Estimated by a model fitted to DFT

According to estimated HSE06, substitutional P on the O sublattice next to a Co interstitial in zircon (ZrSiO4) (remark: shallow levels aren't counted) has a ε(+1/0) above the valence band maximum of 3.47 eV.
At the surrogate HSE06 level, Sn substituting for Al with Ca on the Al sublattice as its nearest neighbour in wurtzite AlN (P63mc) shows a pair binding energy (Ca_Al(-1) + Sn_Al(-1) → Ca_Al–Sn_Al(-2)) of -0.23 eV.